Estimates, from a fitted model

Columns: ML-estimated Debye θ [kelvin]; ML-estimated shear modulus [GPa]
LuAlPd2 is 240, 39.4
Bi1.5Sc0.5Te is 160, 20.2
MoAu2 is 250, 66
Pt0.2Rh0.8 is 420, 132
H4InN18Sr12 is 330, 29.8
barium iridium rhodium phosphide Ba0.89Ir3.7Rh0.3P12 is 400, 92
rubidium selenide RbSe2 is 140, 7.3
NiBi2Pt intermetallic (space group P63/mmc) is 180, 35.8